Machine-learning estimates for possibly hypothetical materials:

Within ML-DFT-r2SCAN, an orthorhombic TiVGe(011) slab (Pnma) is found to have a work function Φ of 4.00 eV. a cubic Mo3Pt(110) slab (Pm-3n) was studied in ML-DFT (LDA), where its work function Φ equals 4.68 eV. Within ML-DFT-r2SCAN, a monoclinic Ba4Nb25S40(001) slab (P2/m) is found to have a work function Φ of 3.75 eV. a monoclinic Ca3Au3Al8(133) slab (C2/m) was studied in ML-DFT-r2SCAN, where its work function Φ equals 3.79 eV. Within ML-r2SCAN+rVV10, a monoclinic Ti4N3(20-1) slab (C2/m) is found to have a work function Φ of 3.43 eV. The (101) surface of Hf2NGe2 (P4/mmm) was studied in ML-DFT-r2SCAN, where its work function Φ equals 3.99 eV. a tetragonal MgInGa6(001) slab (P4/mmm) was studied in ML-DFT-r2SCAN, where its work function Φ equals 4.16 eV. a monoclinic Ca2Ag2AsPt5Au3(11-1) slab (P2/m) was studied in ML-DFT-r2SCAN, where its work function Φ equals 4.47 eV.